Estimates for ideal, clean interfaces

[ML-estimated r²SCAN+rVV10] niobium monoboride (010) (Cmcm)/titanium nitride (100) (Fm-3m) interface: work of interfacial separation = 2.57 J m-2
[ML-estimated r²SCAN+rVV10] niobium monoboride (001) (Cmcm)/calcium bromide (110) (Pnnm) interface (remark: this method failed a lab check: work of separation): work of interfacial separation = 0.75 J m-2
[ML-estimated r²SCAN+rVV10] zirconium monotelluride (10-10) (P-6m2)/lanthanum fluoride selenide (10-14) (P6₃/mmc) interface (remark: this method failed a lab check: work of separation): work of interfacial separation = 0.38 J m-2
[ML-estimated r²SCAN+rVV10] silver subfluoride (01-11) (P-3m1)/LaPd₃(100) (Pm-3m) interface: work of interfacial separation = 2.33 J m-2
[ML-estimated r²SCAN+rVV10] CuAl(10-1) (C2/m)/Ca₃BN₃(110) (P4/mmm) interface (remark: this method failed a lab check: work of separation): work of interfacial separation = 1.59 J m-2
[ML-estimated r²SCAN+rVV10] Ir₃Si(001) (I4/mcm)/erbium arsenide (100) (Fm-3m) interface: work of interfacial separation = 2.97 J m-2
[ML-estimated r²SCAN+rVV10] PrCd(100) (Pm-3m)/Ho₂O₂Se(01-11) (P-3m1) interface (remark: this method failed a lab check: work of separation): work of interfacial separation = 1.83 J m-2
[ML-estimated r²SCAN+rVV10] potassium bromide (100) (Fm-3m)/tellurium(10-10) (P3₁21) interface: work of interfacial separation = 0.21 J m-2
[ML-estimated r²SCAN+rVV10] I4/mmm TaNi2(001) on P6/mmm YGa2(11-20): work of interfacial separation = 3.49 J m-2
[ML-estimated r²SCAN+rVV10] PtIn₂(111) (Fm-3m)/CuAu(110) (P4/mmm) interface: work of interfacial separation = 2.02 J m-2
[ML-estimated r²SCAN+rVV10] titanium aluminide (001) (P4/mmm)/silver(100) (Fm-3m) interface: work of interfacial separation = 3.61 J m-2
[ML-estimated r²SCAN+rVV10] indium(101) (I4/mmm)/silicon diselenide (100) (Ibam) interface (remark: this method failed a lab check: work of separation): work of interfacial separation = 0.2 J m-2
[ML-estimated r²SCAN+rVV10] gold(100) (Fm-3m)/barium orthotitanate (010) (P2₁/c) interface (remark: this method failed a lab check: work of separation): work of interfacial separation = 0.69 J m-2
[ML-estimated r²SCAN+rVV10] P6/mmm YCu5(10-10) on P63mc CuI(10-10) (remark: this method failed a lab check: work of separation): work of interfacial separation = 1.33 J m-2
[ML-estimated r²SCAN+rVV10] rubidium fluoride (100) (Fm-3m)/potassium tetrafluoroaluminate (001) (P4/mbm) interface: work of interfacial separation = 0.24 J m-2
[ML-estimated r²SCAN+rVV10] P63/mmc Pt2Si3(0001) on Pm-3m ScRh3(100): work of interfacial separation = 4.95 J m-2
[ML-estimated r²SCAN+rVV10] P63/mcm Sc5Si3(0001) on F-43m ZnSe(111)B (remark: this method failed a lab check: work of separation): work of interfacial separation = 2.04 J m-2
[ML-estimated r²SCAN+rVV10] Pm-3m MgAu(110) on Pnma Ca3SiO(100) (remark: this method failed a lab check: work of separation): work of interfacial separation = 1.09 J m-2
[ML-estimated r²SCAN+rVV10] Ge₂ON₂(100) (Cmc2₁)/potassium oxide (111) (Fm-3m) interface: work of interfacial separation = 1.24 J m-2
[ML-estimated r²SCAN+rVV10] titanium disilicide (010) (Cmcm)/Ta₃I₇(001) (Cmce) interface (remark: this method failed a lab check: work of separation): work of interfacial separation = 0.77 J m-2
[ML-estimated r²SCAN+rVV10] P6/mmm HfB2(11-20) on F-43m BeSe(110) (remark: this method failed a lab check: work of separation): work of interfacial separation = 1.69 J m-2
[ML-estimated r²SCAN+rVV10] copper(111) (Fm-3m)/LaRu₂(111) (Fd-3m) interface: work of interfacial separation = 2.51 J m-2
[ML-estimated r²SCAN+rVV10] Pt₃Ge(211) (I4/mcm)/molybdenum disulfide (0001) (R3m) interface (remark: this method failed a lab check: work of separation): work of interfacial separation = 0.99 J m-2
[ML-estimated r²SCAN+rVV10] hafnium(0001) bonded to nickel disilicide (110) (remark: this method has passed no lab check, and failed one on pairs that react): work of separation (WoS) = 4.04 J m-2
[ML-estimated r²SCAN+rVV10] gallium arsenide (111)B (F-43m)/barium tritelluride (100) (P-42₁m) interface: work of interfacial separation = 0.69 J m-2
[ML-estimated r²SCAN+rVV10] scandium vanadate (100) (I4₁/amd)/terbium arsenate (100) (I4₁/amd) interface: work of interfacial separation = 1.72 J m-2
[ML-estimated r²SCAN+rVV10] CoSn(10-10) (P6/mmm)/tin dioxide (110) (P4₂/mnm) interface (remark: this method failed a lab check: work of separation): work of interfacial separation = 1.51 J m-2
[ML-estimated r²SCAN+rVV10] alumina(0001) (R-3c)/magnesium stannide (111) (Fm-3m) interface: work of interfacial separation = 2.12 J m-2
[ML-estimated r²SCAN+rVV10] Pt₃Si(110) (C2/m)/chromium(100) (Im-3m) interface: work of interfacial separation = 4.14 J m-2
[ML-estimated r²SCAN+rVV10] Pt₃Sn(111) bonded to scandium phosphate (100) (remark: this method failed a lab check: a work of adhesion's change between two substrates): work of separation (WoS) = 0.54 J m-2
[ML-estimated r²SCAN+rVV10] BaNbO₃(110) (Pm-3m)/ruthenium dioxide (110) (P4₂/mnm) interface: work of interfacial separation = 2.35 J m-2
[ML-estimated r²SCAN+rVV10] rhodium(111) bonded to yttrium monosilicide (111) (remark: this method has passed no lab check, and failed one on pairs that react): work of separation (WoS) = 3.92 J m-2